Crystal & Method & Remark & Electron barrier [eV] \\
\hline
a-Be$_{0.7}$Ti$_{0.3}$O$_{1.3}$ gate dielectric on GaN & ML-r2SCAN with hybrid band edges & a learned potential made the glass; this method failed a lab check & 1.26 \\
amorphous Ta0.6Si0.4O1.67N0.42 on InP & ML-r2SCAN with hybrid band edges & a learned potential made the glass; this method failed a lab check & 1.95 \\
a-Ti$_{0.8}$Al$_{0.2}$O$_{1.9}$ gate dielectric on 4H-SiC & ML-r2SCAN with hybrid band edges & a learned potential made the glass; this method failed a lab check & -0.31 \\
amorphous Nb2Zr2O9 on monolayer WS2 & ML-r2SCAN with hybrid band edges & a learned potential made the glass; this method failed a lab check & 0.42 \\
a-Lu$_{0.8}$Si$_{0.2}$O$_{1.6}$ gate dielectric on Si & ML-r2SCAN with hybrid band edges, after melting in r2SCAN & this method failed a lab check & 1.92 \\
amorphous In0.7Ti0.3O1N0.43 on monolayer MoS2 & ML-r2SCAN with hybrid band edges & a learned potential made the glass; this method failed a lab check & 0.00 \\
a-B$_{0.6}$Nb$_{0.4}$O$_{1.9}$ gate dielectric on monolayer MoTe$_{2}$ & ML-r2SCAN with hybrid band edges & a learned potential made the glass; this method failed a lab check & 0.25 \\
a-Y$_{0.9}$Ti$_{0.1}$O$_{0.94}$N$_{0.4}$ gate dielectric on GaAs & ML-r2SCAN with hybrid band edges & a learned potential made the glass; this method failed a lab check & 1.30 \\
a-La$_{0.7}$B$_{0.3}$O$_{1.5}$ gate dielectric on monolayer WSe$_{2}$ & ML-r2SCAN with hybrid band edges & a learned potential made the glass; this method failed a lab check & 3.08 \\
amorphous Sc0.6P0.4O1.9 on monolayer MoTe2 & ML-r2SCAN with hybrid band edges & a learned potential made the glass; this method failed a lab check & 2.15 \\
a-Ge$_{0.9}$Sr$_{0.1}$O$_{1.63}$N$_{0.18}$ gate dielectric on monolayer MoS$_{2}$ & ML-r2SCAN with hybrid band edges & a learned potential made the glass; this method failed a lab check & 0.83 \\
a-Nd$_{2}$Ti$_{2}$O$_{7}$ gate dielectric on GaN & ML-r2SCAN with hybrid band edges & a learned potential made the glass; this method failed a lab check; 4f levels left out & 1.24 \\